Estimates for ideal, clean interfaces

ML-predicted r2SCAN+rVV10 run on InS(100) [Pnnm]/SrTiO3(100) [Pm-3m] finished: work of separation per unit area = 0.45 J m-2
ML-predicted r2SCAN+rVV10 run on Ru(0001) [P6_3/mmc]/YPt3(110) [Pm-3m] finished: work of separation per unit area = 4.31 J m-2
ML-predicted r2SCAN+rVV10 run on Fd-3m MgCu2(111) on Pm-3m LuPd(111) finished: work of separation per unit area = 3.43 J m-2
ML-predicted r2SCAN+rVV10 run on P63/mcm Nb5N6(10-10) on Pm-3m TiIr3(100) finished: work of separation per unit area = 4.73 J m-2
ML-predicted r2SCAN+rVV10 run on Pt(111) [Fm-3m]/BaCu2S2(001) [Pnma] (remark: this method failed a lab check: work of separation) finished: work of separation per unit area = 2.28 J m-2
ML-predicted r2SCAN+rVV10 run on OsP2(101) [Pnnm]/KTbS2(10-14) [R-3m] finished: work of separation per unit area = 0.94 J m-2
ML-predicted r2SCAN+rVV10 run on Y4C5(100) [Pbam]/NiAl(111) [Pm-3m] finished: work of separation per unit area = 2.01 J m-2
ML-predicted r2SCAN+rVV10 run on YP(100) [Fm-3m]/ZrSiO4(110) [I4_1/amd] (remark: this method failed a lab check: work of separation) finished: work of separation per unit area = 0.55 J m-2